At the ML-DFT (r2SCAN) level, In5ZnCo4 (P4/mmm, tetragonal) shows a shear modulus of 44.5 GPa.